Estimated by a model fitted to DFT

## I4/mmm Ba4As2O(101) on Cmc21 Al4CO4(110)
ML-estimated r²SCAN+rVV10 results
work of separation W$_{sep}$: 0.98 J/m2

## Pm-3m LaB6(111) on Pm-3m NdB6(111)
ML-estimated r²SCAN+rVV10 results
work of separation W$_{sep}$: 2.98 J/m2